Estimated by a model fitted to DFT

formula; space group; system; theory; remark; result
4H-SiC; P63mc; nearest-neighbor pair of interstitial manganese and nitrogen substituting for carbon; ML-predicted HSE06; -; binding energy for N_C(+1) + Mn_i(+2) → N_C–Mn_i(+3) -0.98 eV
litharge-type SnO; -; complex of the O vacancy and an extra, interstitial Cr atom; ML-estimated HSE06; shallow levels aren't counted; ε(+2/+1) above the valence band maximum 0.5 eV
alpha-Al2O3; R-3c; Si_Al-Mn_i complex; estimated HSE06; shallow levels aren't counted; (-1/-2) level measured from the valence band maximum 7.36 eV
C; Fd-3m; Ga migration by the interstitial mechanism, diamond-cubic, charge -1; estimated r2SCAN; -; rate-limiting migration barrier 4.21 eV